Sn₃Ra₄ in R3̄m, rhombohedral by ML-r2SCAN meta-GGA -> formation energy -0.6 eV per atom
amorphous Si38La36Al26 oxide by an ML model of a learned potential -> mass density ρm 4.1 g cm⁻³
Si₀.₄₆₅C₀.₂₂₁N₀.₃₁₄:H glass (14 at.% H, density 2.811 g/cm³) by ML-r2SCAN meta-GGA (remark: a learned potential made the glass) -> DC dielectric constant 9
GaCu₃La₂ (001) surface in Imm2, orthorhombic by ML-r2SCAN meta-GGA -> vacuum work function 2.5 eV